Estimates, from a fitted model

ML-estimated enthalpy of formation from the elements [eV/atom]
Hf₂₃Bi₆: -0.32
Ti₉Zn₇HClO₂₅: -2.70
CeIn₂ [P6₃/mmc, no. 194]: -0.57
Ni2CeGa: -0.51
PrP3: -0.92
ZrV₄: -0.06
Eu₂AsF: -2.48
Al3In: 0.02
MoMnS4: -0.72
Sr₃Dy₂O₅Br₂: -3.33
Li₂S₅: -0.64
Cs₄Hf₂TlF₁₅: -3.39
LiEr3AlH13: -0.47
NaErF4: -4.00
Tl₂O₇: -0.28
Na₂.₇₅Li₀.₂₅Bi [P6₃/mmc, no. 194]: -0.48
Ca₂Ir₇: -0.29
Na3AlN2: -0.61
InGa7O12: -2.20
KMgSb3F16: -2.70
ZnBrF: -1.85
CdHCl: -0.62
CI₀.₁₉₆N₀.₇₈₄: 0.61
RuSi4: -0.31